Estimated by a model fitted to DFT

Within ML-estimated r2SCAN+rVV10, L21 Co2MnAl(111) on a MAX-phase Ti2GaN(0001) substrate is found to have a work of separation (WoS) of 5.01 J m-2.